MoNi4/Si(110) stack by ML-r2SCAN with HSE06 band edges (remark: this method failed a lab check) => ΦBn 0.55 eV